Compound	Symmetry	Method	Conduction spin splitting coefficient α [eV Å]
CsMnS	Pnma, #62	ML-r2SCAN + SOC	0.000
Cs2K2MgP2	R-3m	ML-r2SCAN + SOC	0.000
Rb2SrTeO2	Cc	ML-r2SCAN + SOC	0.121
Ba8RhP3Cl4	R-3m, #166	ML-r2SCAN + SOC	0.000
K3InCl4	Fdd2	ML-r2SCAN + SOC	0.186
Ba4ZrN4	P-1, #2	ML-r2SCAN + SOC	0.000
Si10H8N4O2	P-1, #2	ML-r2SCAN + SOC	0.000
Cs4BrCl3	Cmmm, #65	ML-r2SCAN + SOC	0.000
K16ZnO2(CN2)7	C2/m, #12	ML-r2SCAN + SOC	0.000
C16H8F4I2N2O2	P-1, #2	ML-r2SCAN + SOC	0.000
KLiTiSe3	C2/c, #15	ML-r2SCAN + SOC	0.000
BaHfZrO5	C2/c, #15	ML-r2SCAN + SOC	0.000
PbSe2	C2/m	ML-r2SCAN + SOC	0.000
Rb2AuH	Cmcm, #63	ML-r2SCAN + SOC	0.000
Cs2MnSe2	Immm, #71	ML-r2SCAN + SOC	0.000
Na5I4Cl	I4/mmm, #139	ML-r2SCAN + SOC	0.000
Mg4Nb3Se5S3Br10	P-1, #2	ML-r2SCAN + SOC	0.000
Tl3NaI4	Cmmm	ML-r2SCAN + SOC	0.000
Sn5O2(PO4)2	P-1, #2	ML-r2SCAN + SOC	0.000
GdTa3O9	Pnma	ML-r2SCAN + SOC	0.000
Li3GaAs2	P21/c, #14	ML-r2SCAN + SOC	0.000
Rb3Na(SeO4)2	C2/c, #15	ML-r2SCAN + SOC	0.000
RuIrF6	P312, #149	ML-r2SCAN + SOC	0.121
Cs3ScBi2	Ibam, #72	ML-r2SCAN + SOC	0.000